Approximate values: calculated results with some random noise added.

The approximate r²SCAN data give the solute-vacancy binding energy (positive when binding is favorable) for rhodium-vacancy-assisted migration of rhodium-site manganese in metallic rhodium (Fm3̄m, fcc) as about 0.01 eV.
For the sulfur–arsenic complex (S(Si)–As(Si)) in c-silicon, the approximate HSE Eb (positive = bound) for neutral pair from neutral constituents is 0.91 eV.
Entry for molybdenum-vacancy-assisted migration of molybdenum-site rhenium in molybdenum (Im3̄m, bcc): approximate r²SCAN Qd = about 4.7 eV.
When the nitrogen–phosphorus complex (Nᵢ–P(N)) in wurtzite gallium(III) nitride (remark: P_N–N_i(+3) has rearranged away from the named sites) is treated with approximate HSE, the metastable (3+/2+) level's depth below the conduction band minimum is about 1.12 eV.
Approximate HSE predicts the (2+/+) level relative to the valence band maximum for the vacancy–sulfur complex (V(N)–S(N)) in wurtzite aluminum nitride (P6₃mc) to be 3.59 eV.
Going by approximate r2SCAN (VASP, relaxed, k points: 3), the E_seg relative to the bulk for the P_Si defect with 1 Ti and 4 Si in its coordination shell at site 5 in plane 1 of the Si/a-Ti₀.₅₀Si₀.₅₀ junction (wide sample 6) should be about -0.41 eV.
The table lists the approximate r²SCAN free energy of grain boundary segregation for the In impurity in Ru at T = 400 K as about -0.5 eV.
The approximate r2SCAN (Ansatz, on a learned potential's structure, grain ang: 16, mesh ang: 32, relaxed ang: 10) data give the segregation energy normalized by the number of defects for the Ru (101̄1) GB with interstitial O (site 1, 2× supercell) as -0.64 eV.
This section concerns Mg on B's site next to N on B's site in h-BN (P63/mmc), whose Eb (positive = bound) for (Mg(B)-N(B)) (q = +2) formed from Mg(B) (q = +1) + N(B) (q = +1) in approximate PBE0 is 1.17 eV.
